Estimates for ideal, clean interfaces

We ran ML-estimated r2SCAN+rVV10 on Pt₂Ge(101̄0)/Ir(111) and found that its work of separation is 3.76 J/m².